| crystal | symmetry | system | functional | ionization energy [eV] |
|---|---|---|---|---|
| MoO3 | P21/c | (001) surface | ML-r²SCAN+rVV10 | 8.12 |
| NaInP₂O₇ | P2₁/c | (010) facet | ML-DFT-r2SCAN | 7.12 |